ML estimates (not first-principles results)

Within ML-r²SCAN+rVV10, Sb2O3(100) (valentinite type) covered by Ag(111) (remark: this method failed a lab check) is found to have an ideal work of separation (W_sep) of 0.36 J/m^2.